| Crystal | Symmetry | Theory | Result |
|---|---|---|---|
| TlH4F5 | I41/a | ML-r2SCAN shifted to the HSE06 gap | α_direct at λ = 589 nm 0.0 per μm |
| Cu3SiO5 | Pmn21 | ML-r2SCAN shifted to the HSE06 gap | long-wavelength refractive index 2.02 |